# Approximate values from a learned model for real and hypothetical materials (not simulated directly)

At the ML-r2SCAN+rVV10 with HSE06 band edges level, a Mg atom occupying a Sc lattice site in BaSc2Te4 [Pnma] (remark: further charges may be stable) shows a transition level above valence band (0/-1) of 0.0 eV.

At the ML-r2SCAN+rVV10 level, a-SiO2-BaO-Nb2O5 (39.8 mol% BaO and 17 mol% Nb2O5, balance SiO2) (remark: a learned potential made the glass) shows a density of 4.2 g/cm³.

According to ML-HSE06, C4H5FO2 [P21/m] has an estimated band gap of 6.1 eV.

According to ML-r2SCAN+rVV10, a-TeO2-HfO2-WO3 (25 mol% HfO2 and 5 mol% WO3, balance TeO2) (remark: a learned potential made the glass) has a formation energy of -1.8 eV/atom.